At the ML-r2SCAN+rVV10 level, amorphous Hf61Y21Ge18 oxide (remark: a learned potential made the glass) shows an average cation coordination of 6.11. According to ML-r2SCAN with HSE06 band edges, a ZrNi/Si(001) stack, with interfacial N (remark: this method failed a lab check) has a hole barrier height of 0.75 eV. According to ML-r2SCAN+rVV10, a film of Ni3C(01-12) on MoSe2(0001), fit 2 has an interface dipole of 0.07 eV. At the ML-r²SCAN level, Rh5Bi3InAlBa4 (space group Pmmn) shows an αs (opaque sample) of 49.2 %. According to ML-r²SCAN, Ir3CuW12 (space group P4/mmm) has a reflectance at a wavelength of 633 nm of 60.5 %. According to ML-HSE, Fe7Cr3Na3S6N7 (space group P-1) has a predicted smallest direct gap of 1.52 eV. At the ML-r2SCAN+rVV10 level, Cs4Pb3Ge (space group C2/c) shows a hole DOS mass mdh of 3.02 m_e. At the ML-r²SCAN level, LaY10Mg7Ni7 (space group P-6) shows a spectral extent of optical hyperbolicity of 0.000 eV. According to ML-r²SCAN, Al9AgBaO15 (space group R3c) (at 300 K) has a heat-capacity-weighted anharmonic phonon linewidth as a percentage of frequency of 1.75. At the ML-r2SCAN+U and HSE06 level, IrNiAgF6 (space group P312) shows a piezoelectric stress coefficient e33 maximized over crystal orientation of 0.07 C/m2. According to ML-r²SCAN, Rh4Pd2Cu (space group C2/m) has an elastic constant C13 of 146 GPa. At the ML-r2SCAN+rVV10 level, Ru(0001) bonded to Hf-ended aluminium diboride-structured HfB2(0001) shows an interface spacing of 2.37 Å.